Machine-learning estimates, not calculations

ML-predicted HSE06 gives Si on C's site next to interstitial F in C in Fd-3m an association energy for Si_C(0) + F_i(-1) → Si_C–F_i(-1) of -0.22 eV.

ML-estimated HSE06 predicts that Se on O's site next to Zn on In's site in bixbyite In2O3 has a pair binding energy at total charge +5 of 3.64 eV.

ML-predicted HSE06 predicts that a single Si atom replacing Be immediately neighbouring one C atom in place of a host O atom in wurtzite BeO in P63mc has a fixed-charge binding energy (q = 0) of 4.68 eV.

ML-HSE06 gives a complex of the Hf vacancy and substitutional N on the O site at nearest-neighbour separation in monoclinic HfO2 (remark: shallow levels aren't counted) a -3/-5 thermodynamic level below the CBM of 2.43 eV.

estimated r2SCAN predicts that Ge(i) [+2] in zinc-blende ZnSe has a long-range migration barrier of 0.89 eV.

ML-estimated HSE06 gives the 1NN complex of a single Lu atom replacing Si with Ti on the Si sublattice in beta-Si3N4 in P63/m (remark: shallow levels aren't counted) a transition level below conduction band (+1/0) of 5.48 eV.

surrogate HSE06 gives the Cl-on-O substitution next to an extra Na atom between lattice sites in cubic Y2O3 in Ia-3 (remark: shallow levels aren't counted) a transition level above valence band (0/-1) of 5.66 eV.

ML-estimated HSE06 predicts that Li on Zr's site next to interstitial Li in HfZrO4 in Pc (an ordered alloy) has a binding energy for all-neutral constituents of 5.21 eV.

surrogate HSE06 predicts that the nearest-neighbour pair of K on the Ga sublattice and substitutional Hf on the Ga site in wurtzite GaN has a binding energy at E_F = the conduction band's bottom of 1 eV.

estimated r2SCAN predicts that Ni substituting C and migrating via a C vacancy carrying total charge 0 in SiC (3C) has a migration barrier of 5.04 eV.

ML-estimated HSE06 gives Ag at a Si site paired with a Cu atom at an interstitial site in silicon an energy gain upon Ag_Si(-1) + Cu_i(0) → Ag_Si–Cu_i(-1) of 1.27 eV.

estimated r2SCAN gives S(Pt) diffusing via V(Pt) in fcc Pt a diffusion barrier of 0.71 eV.

ML-predicted HSE06 gives a single Li atom replacing Al paired with Sn on the Al sublattice at nearest-neighbour distance in α-Al2O3 a binding energy (positive if they attract) (Li_Al(0) + Sn_Al(+1) → Li_Al–Sn_Al(+1)) of 0.45 eV.

ML-predicted HSE06 predicts that the Mo_Ga-Mo_Ga complex in β-Ga2O3 (remark: shallow levels aren't counted) has a position of the +1/0 level above the VBM of 3.07 eV.

surrogate HSE06 predicts that strontium replacing a scandium atom paired with an extra, interstitial nitrogen atom in bixbyite Sc2O3 (remark: shallow levels aren't counted) has a thermodynamic charge transition level (-2/-3) from the valence band of 4.5 eV.

ML-predicted HSE06 gives the Co_i defect and Sr at a site normally held by Si on neighbouring sites in Si2N2O in Cmc21 (remark: shallow levels aren't counted) a thermodynamic charge transition level (0/-1) from the valence band of 2.4 eV.

ML-predicted HSE06 gives substitutional As on the Te sublattice diffusing with a Te vacancy carrying total charge +1 in ZnTe (zinc-blende) a migration energy of 1.58 eV.

ML-estimated HSE06 gives Sr on In's site next to a vacancy of In in zinc-blende InP (remark: shallow levels aren't counted) a +1/0 ionization level above the VBM of 0.31 eV.

ML-predicted HSE06 gives Zn on Cu's site next to interstitial Mn in Cu2O in Pn-3m a charge-neutral pair binding energy of 0.91 eV.

ML-estimated r2SCAN gives migration of interstitial Sb in SnO in P4/nmm (tetragonal, charge +3) a rate-limiting migration barrier of 1.2 eV.

ML-estimated HSE06 predicts that a complex of Ba on the Zr site and In at a Zr site in monoclinic ZrO2 (remark: shallow levels aren't counted) has a depth of the -1/-3 level below the CBM of 3.16 eV.

ML-HSE06 predicts that a complex of a Bi_Ge substitution and interstitial Mn in diamond-cubic Ge has a pair binding energy (Bi_Ge(+1) + Mn_i(0) + e⁻ → Bi_Ge–Mn_i(0)) of 0.25 eV.

ML-HSE06 gives Mg on the B site beside Ge substituting for B in bulk hexagonal BN a binding energy (positive if they attract) (Ge_B(-1) + Mg_B(-1) → Ge_B–Mg_B(-2)) of -0.04 eV.

estimated HSE06 gives the C_O substitutional defect as a nearest neighbour of the Al-on-Ti substitution in anatase TiO2 in I41/amd (remark: shallow levels aren't counted) a transition level above valence band (+5/+3) of 2.57 eV.

surrogate HSE06 predicts that scandium substituting for aluminum next to substitutional yttrium on the aluminum sublattice in wurtzite AlN in P63mc has a binding energy (positive if they attract) (Sc_Al(0) + Y_Al(0) → Sc_Al–Y_Al(0)) of -0.06 eV.

estimated HSE06 predicts that lithium in place of one magnesium atom paired with a cobalt atom at an interstitial site in rock-salt MgO has a charge-neutral pair binding energy of 5.89 eV.

surrogate HSE06 gives Ag substituting for Zn next to one Fe atom in place of a host In atom in InGaZnO4 in P2/m (an ordered alloy) an energy gain upon Ag_Zn(0) + Fe_In(0) → Ag_Zn–Fe_In(0) of 0.25 eV.

estimated HSE06 predicts that the H interstitial with substitutional Ga on the Ge site as its nearest neighbour in zinc-blende SiGe in F-43m (an ordered alloy) has a binding energy of the pair in charge state 0 of 0.77 eV.

surrogate r2SCAN predicts that sulfur hopping via vacancies in YF3 in Pnma (orthorhombic, on F's site, paired with a vacancy of F, charge 0) has an activation energy for migration of 1.19 eV.

ML-estimated HSE06 predicts that the 1NN complex of F at an interstitial site with one P atom in place of a host O atom in wurtzite ZnO (remark: shallow levels aren't counted) has a transition level above valence band (+1/0) of 1.25 eV.

ML-predicted HSE06 gives a nearest-neighbor pair of interstitial nitrogen and sodium at a zinc site in zinc-blende ZnS in F-43m a binding energy for all-neutral constituents of 1.81 eV.

surrogate HSE06 gives the As_Ge-Cu_Ge complex in rutile GeO2 a E_B (neutral) of 3.65 eV.